Machine-learning estimates for materials that may not exist:

[ML-r2SCAN+U shifted to the HSE06 gap] Cr3W(VO4)6 (P1): estimated E_onset − Eg = 0.06 eV
[ML-r2SCAN shifted to the HSE06 gap] LiCu5Ta2Te8 (P-4m2): estimated E_onset − Eg = 0.55 eV
[ML-r2SCAN shifted to the HSE06 gap] LuScPt2Sb2 (lutetium scandium platinum antimonide) (P-4m2): estimated E_onset − Eg = 0.16 eV
[ML-r2SCAN shifted to the HSE06 gap] NaBa3Sr6Gd3PtTe12 (P1): estimated E_onset − Eg = 0.19 eV
[ML-r2SCAN shifted to the HSE06 gap] BiSc3O6 (bismuth scandium oxide) (P21/c): estimated E_onset − Eg = 0.20 eV
[ML-r2SCAN shifted to the HSE06 gap] CsPd(IO3)3 (P-1): estimated E_onset − Eg = 0.22 eV
[ML-r2SCAN shifted to the HSE06 gap] ordered GaSn3As0.5P4.5 (P21): estimated E_onset − Eg = 0.10 eV
[ML-r2SCAN shifted to the HSE06 gap] Ba2BiVO6 (barium bismuth vanadium oxide) (Cmc21): estimated E_onset − Eg = 0.26 eV
[ML-r2SCAN shifted to the HSE06 gap] RbTaTeO6 (P4122): estimated E_onset − Eg = 0.64 eV
[ML-r2SCAN+rVV10 shifted to the HSE06 gap] BiI3 (bismuth triiodide) (P-31m): estimated E_onset − Eg = 0.12 eV
[ML-r2SCAN+U+rVV10 shifted to the HSE06 gap] NiPtCl6 (nickel platinum chloride) (P-31c): estimated E_onset − Eg = 0.11 eV
[ML-r2SCAN shifted to the HSE06 gap] Ga(IO3)3 (gallium iodate) (P4/mmm): estimated E_onset − Eg = 0.21 eV
[ML-r2SCAN+rVV10 shifted to the HSE06 gap] C16H13O3S (P-1): estimated E_onset − Eg = 0.06 eV
[ML-r2SCAN shifted to the HSE06 gap with spin–orbit coupling] BiSb3Se6 (Pba2): estimated E_onset − Eg = 0.12 eV
[ML-r2SCAN+rVV10 shifted to the HSE06 gap] Hg3O2(SO4) (P3121): estimated E_onset − Eg = 0.78 eV
[ML-r2SCAN+U shifted to the HSE06 gap] Hg3CoO4 (mercury cobalt oxide) (C2/c): estimated E_onset − Eg = 0.47 eV